ML-r2SCAN+U predicts that Ca2MoO4F (C2/m) has an estimated VBM–CBM gap of 1.90 eV.
ML-r2SCAN gives TiTlCd (Fddd) an estimated VBM–CBM gap of 0.00 eV.
ML-r2SCAN predicts that monoclinic Ba1 Cu2 Mg2 (No. 12) has an estimated VBM–CBM gap of 0.00 eV.
ML-r2SCAN+D4 gives tetragonal Cu1 In1 S3 Ti1 (No. 131) an estimated VBM–CBM gap of 0.09 eV.